Machine-learning estimates, not calculations

Q: What does surrogate r2SCAN+rVV10 give for hexagonal LaGa2 (0001) covered by CsCl-type YAg (110)?
A: The interfacial work of separation is 2.6 J/m².